Formula	Space group	Method	Shear modulus of elasticity [GPa]
BaIrAuBi2	P21/m	ML-r2SCAN+rVV10	23